Estimates, from a fitted model

For each compound: ML-estimated lattice parameter c [Angstrom]; ML-estimated formation energy [eV/atom]; ML-estimated total thermal conductivity [W/(m K)]; ML-estimated Debye temperature [K]; ML-estimated tensile modulus [GPa]
Sm0.94Bi0.06ZnSbO [P4/nmm, No. 129] = 9.64, -1.79, 2.0, 243, 70
EuMn1.92P0.16As1.84 [I4/mmm] = 9.74, -0.84, 3.7, 262, 87
CsCeZr6AuBr18 [P-31c, No. 163] = 14.42, -1.63, 0.9, 150, 27.6
SAg4Hg2 [I4/mmm, No. 139] = 7.85, -0.05, 7.7, 123, 34.7
LaMn4 [I-4m2, No. 119] = 6.35, -0.07, 3.4, 272, 93
DyCu3(OH)6Br3 [P-3m1, No. 164] = 6.46, -1.30, 2.1, 279, 49.5
Eu6WO12 [R-3] = 8.45, -3.30, 2.8, 369, 164
TmBr3 [P63/m, No. 176] = 10.27, -2.16, 1.3, 135, 21.8
BaTl2 [P63/mmc, No. 194] = 7.83, -0.42, 1.5, 144, 43.8
YbAu2.16Al8Si2.84 [P4/mmm, No. 123] = 14.96, -0.38, 17, 351, 125
SiNi2N [P63/mmc] = 9.81, -0.39, 29, 439, 210
TbHg2 [P-3m1, No. 164] = 3.409, -0.53, 18, 182, 85
SrPtSn3 [I4mm, No. 107] = 11.34, -0.66, 24, 200, 61
Zr2ON2 [P63/mmc, No. 194] = 10.00, -2.42, 9, 554, 255
Na2Pd [P6/mmm, No. 191] = 4.305, -0.14, 90, 220, 31.9
Cd3ZnIrO6 [R-3c, No. 167] = 11.11, -1.26, 2.7, 311, 115
LiMgCoCl6 [P42/mnm, No. 136] = 12.49, -1.63, 1.7, 263, 34.4
Co2P2N [I4/mmm] = 8.43, -0.39, 10, 571, 292
Zn0.9382Cu0.029Ba0.0416Se0.9912 [P63mc, No. 186] = 8.65, -0.89, 3.2, 263, 69
TmSbS4 [I41/amd] = 10.24, -1.04, 1.7, 234, 54
LiCeO2 [R-3m] = 10.15, -3.20, 3.1, 415, 138
TmAgO4 [I41/amd, No. 141] = 8.26, -1.63, 4.4, 332, 119
Rb2Fe2B2O7 [P321, No. 150] = 8.27, -2.18, 3.2, 338, 61
Pt2TmGe2 [I4/mmm, No. 139] = 9.86, -0.87, 15, 195, 79
NaAuC2Te2 [R-3, No. 148] = 9.20, 0.14, 1.3, 148, 24.2
Cs2H6WSeO10 [R3, No. 146] = 11.35, -1.45, 0.76, 202, 23.7
YRu10V2 [I4/mmm, No. 139] = 6.04, -0.08, 14, 369, 269
Zr0.3Mn0.7RuP [P-62m, No. 189] = 3.582, -0.77, 6.0, 416, 260
Sr2CaGe4B2O14 [I-42m] = 7.80, -2.60, 1.9, 470, 123
Rb4In2Au7 [R-3m, No. 166] = 20.34, -0.31, 15, 123, 31.3
V2NP3O12 [P63/m] = 8.67, -2.22, 2.6, 425, 71
W0.88Nb0.12O2.941 [P4/nmm] = 6.03, -2.23, 5.1, 387, 178